Cs6HF5 (Fdd2) by ML-HSE06 -> ε_inf 2.28